Estimated by a model fitted to DFT

monoclinic ZrO2 (P21/c), nearest-neighbor pair of indium replacing a zirconium atom and a Ba_Zr substitution | surrogate HSE06 (remark: shallow levels aren't counted) | 0/-1 transition level relative to the CBM (downward) 4.38 eV
rhombohedral LaAlO3 (R-3c), single Sc atom replacing Al as a nearest neighbour of a single Ge atom replacing Al | ML-estimated HSE06 (remark: shallow levels aren't counted) | transition level below conduction band (+2/+1) 5.28 eV